Machine-learning estimates for real and hypothetical materials

ML-r2SCAN meta-GGA gives Ge4 Li23 Os14 Pr23 Tl4 (space group R3m, rhombohedral) a K0 of 58 GPa.
ML-r²SCAN+rVV10 on a learned potential's paths gives zinc vacancy hopping in S1 Te1 Zn2 (space group P-4m2, tetragonal) (ion charge: 2, path: the easiest) a migration energy ΔEm of 0.95 eV.
an ML model of a dielectric-dependent hybrid with spin–orbit coupling predicts that the interface of PbTiO₃ with CaTiO₃, (001) orientation, at the in-plane lattice constant of NaNbO₃ (remark: this method failed a lab check) has a barrier height for electrons going from the first layer to the second layer of 0.31 eV.
ML-r²SCAN+rVV10 predicts that Ga2 Li2 Se3 Si1 (space group C2, monoclinic) has a Tr(κL)/3 of the isotopically pure material at 300 K (BTE, r2SCAN functional) of 7.8 W/(m K).
ML-r2SCAN meta-GGA gives CaSc2Rh3 (space group P4/mmm) a K0 of 115 GPa.
ML-r²SCAN+rVV10 with HSE06 band edges gives ML Bi₂Te₃/Bi(01-12) (remark: this method failed a lab check) a Schottky barrier height for electrons of -0.65 eV.
ML-r²SCAN+rVV10 with HSE06 band edges gives a K(110) coating on scheelite-structured SrMoO₄(001) a Schottky barrier height for electrons of 0.26 eV.
ML-r²SCAN+rVV10 gives As2 O1 Se1 Te4 Y8 (space group Cm, monoclinic) a shear modulus of 44.4 GPa.